crystal	space group	method	absorption cross section per unit volume of a small sphere in water from 400 to 700 nm [μm²/μm³]
cubic CoRh<sub>3</sub>Si<sub>8</sub>	Pm-3m	ML-r2SCAN	19
Sr2Ni3As3	P-6m2	ML-r2SCAN	25
tetragonal Ba<sub>9</sub>Ca<sub>3</sub>Al<sub>8</sub>Fe<sub>4</sub>Pb	I4/mmm	ML-r2SCAN	20
NiNbBa	Pnma	ML-r2SCAN	15
orthorhombic ordered Sr<sub>1.5</sub>Ca<sub>1.5</sub>V<sub>2</sub>	Amm2	ML-r2SCAN	32
orthorhombic BaVCr	Imma	ML-r2SCAN	17
tetragonal Mn<sub>4</sub>Sn<sub>3</sub>BiPd<sub>14</sub>C<sub>8</sub>	P4/mmm	ML-r2SCAN	17
trigonal Ti<sub>8</sub>Nb<sub>4</sub>Pt<sub>3</sub>C<sub>9</sub>	P-3m1	ML-r2SCAN	14
rhombohedral La<sub>3</sub>S<sub>2</sub>F<sub>2</sub>	R-3m	ML-r2SCAN	35
orthorhombic HfZn<sub>2</sub>	Immm	ML-r2SCAN	18
hexagonal YMg<sub>3</sub>Zn<sub>2</sub>Si<sub>3</sub>PtRh<sub>3</sub>	P-62m	ML-r2SCAN	18
tetragonal Sr<sub>5</sub>CuAt<sub>4</sub>	I4/m	ML-r²SCAN+rVV10	11
tetragonal ordered BaIn<sub>0.5</sub>Ga<sub>0.5</sub>	P4/mmm	ML-r2SCAN	31
orthorhombic K<sub>3</sub>Sc<sub>5</sub>Mn<sub>12</sub>AlGe	Immm	ML-r2SCAN	20
tetragonal ScAl<sub>2</sub>In	P4/mmm	ML-r2SCAN	11
orthorhombic CrV<sub>3</sub>	Cmcm	ML-r2SCAN	9
Nb2NiLi5	Amm2	ML-r2SCAN	18
orthorhombic BaAlAg<sub>6</sub>F<sub>9</sub>	Immm	ML-r2SCAN	14
Pt2Zn4GaAl	P-6m2	ML-r2SCAN	13
orthorhombic Na<sub>2</sub>Rh<sub>7</sub>	Pbam	ML-r2SCAN	12
BaTaTi2Nb3Ru3	I4/mmm	ML-r2SCAN	10
monoclinic Ba<sub>12</sub>Mg<sub>7</sub>In<sub>7</sub>	C2/m	ML-r2SCAN	23
tetragonal Sc<sub>2</sub>MoInC	P4/mmm	ML-r2SCAN	14
hexagonal V<sub>4</sub>TcAu<sub>2</sub>C	P6<sub>3</sub>/mmc	ML-r2SCAN	11
Pd6Pt2Zn	Fmmm	ML-r2SCAN	15
orthorhombic Ca<sub>2</sub>Mg<sub>10</sub>In<sub>3</sub>Pt<sub>5</sub>	Amm2	ML-r2SCAN	23
orthorhombic Zr<sub>2</sub>Pd<sub>3</sub>	Cmcm	ML-r2SCAN	13
orthorhombic Zn<sub>3</sub>Ag<sub>20</sub>SnRu<sub>8</sub>	Pbam	ML-r2SCAN	18
tetragonal Zn<sub>2</sub>Ag<sub>4</sub>Ge<sub>3</sub>Sb	P-4m2	ML-r2SCAN	15
trigonal Be<sub>3</sub>Pd<sub>4</sub>Ge<sub>2</sub>	P-3m1	ML-r2SCAN	23
tetragonal PdAu<sub>5</sub>In	P4/mmm	ML-r2SCAN	25
orthorhombic Y<sub>3</sub>Cr<sub>2</sub>Rh	Cmmm	ML-r2SCAN	18